## Cd2GeO4 (cadmium orthogermanate) (I4/mmm)
ML-DFT-r2SCAN results
remark: without LO-TO splitting
highest optical phonon frequency at Γ: 673 1/cm